# Estimates from a network trained on simulations for possibly hypothetical materials (not simulated directly)

Within ML-DFT-r2SCAN, triclinic LiCa8Mn5O18 (No. 1) is found to have an energy of formation of -2.70 eV per atom. Within ML-DFT-r2SCAN, orthorhombic Ta2O (No. 63) is found to have an energy of formation of -1.38 eV per atom. Within ML-DFT-r2SCAN, tetragonal Ca4IrAuGe2 (No. 140) is found to have an energy of formation of -0.70 eV per atom. monoclinic KLaGeTe3 (No. 11) was studied in ML-r2SCAN+rVV10, where its energy of formation equals -1.15 eV per atom. tetragonal Mg4Al8Rh3Au6 (No. 87) was studied in ML-DFT-r2SCAN, where its energy of formation equals -0.62 eV per atom. monoclinic Sr3Ti4Nb7O21 (No. 12) was studied in ML-DFT-r2SCAN, where its energy of formation equals -3.02 eV per atom. Within ML-DFT-r2SCAN, orthorhombic Ca2CeO4 (No. 74) is found to have an energy of formation of -3.37 eV per atom. tetragonal Ni18MnO20 (No. 139) was studied in ML-r2SCAN+U, where its energy of formation equals -1.29 eV per atom.